Surrogate-model predictions

## film of vanadium nitride (100) (Fm3̄m) on SrP(101̄0) (P6̄2m)
ML-predicted r²SCAN+rVV10 results
remark: this method failed a lab check: work of separation
work of separation: 1.17 J m-2